Estimates, from a fitted model

For each compound: ML-estimated thermal conductivity [W/(m K)]; ML-estimated volume modulus [GPa]; ML-estimated Debye temperature [K]; ML-estimated tensile modulus [GPa]
EuNiAs, 8.6, 70, 249, 99
Zr0.65Ti0.35CoSb, 12.3, 132, 395, 197
Er3Zr3O10H (P21/c, monoclinic), 2.04, 169, 493, 221
Mo0.98Sn0.02S2, 69, 54, 308, 94
LaAlSe2O, 1.79, 70, 270, 88
KGa(SO4)2, 2.82, 33.2, 388, 61
SePtSn, 4.28, 136, 276, 146
Ag2SnCs3, 0.55, 11.8, 106, 14.2
LaIn, 13.2, 48.7, 184, 56
BaAuPd, 28.6, 66, 169, 65
Rb2Ga2Ta2Se9, 0.73, 19.4, 155, 28.6
LiS2B, 9.0, 56, 426, 66
AgErH4, 2.70, 68, 322, 82
SnBiSeCl2 (Cmcm, orthorhombic), 0.59, 30.8, 157, 32.3
Cu3VTe3.61Se0.39, 2.24, 35.3, 212, 50
RbLa2Cl7, 0.86, 29.2, 219, 34.7
NiS5Br2, 2.32, 14.5, 180, 24.4
K2DyYF8, 2.66, 59, 336, 67
PrSr4Rh3O10, 1.74, 130, 370, 137
Li6Zr5W3O22, 2.59, 125, 485, 177
LaInCu4As2O12, 2.18, 91, 381, 107
GeP7Au3, 3.87, 93, 311, 116
Pr2Mn3Sb4Te12, 0.80, 39.2, 176, 49.4
Mg6Tl3Si3SbS15, 0.78, 37.4, 260, 47.5